Estimated by a model fitted to DFT

compound  case  theory  remark  thermodynamic charge transition level (+1/0) from the valence band [eV]
cubic BAs  N_i defect directly beside an interstitial Be atom  estimated HSE06  shallow levels aren't counted  0.37